Crystal & Space group & Theory & Result \\
\hline
Ba2Ir3Cu2 & Cmcm & ML-r2SCAN & σ_abs/V for a small spherical nanoparticle in water at λ = 700–1350 nm 4.42 μm²/μm³ \\
monoclinic Rb2NbSe2S & C2/m & ML-r2SCAN+rVV10 & theoretical density 3.75 g cm⁻³ \\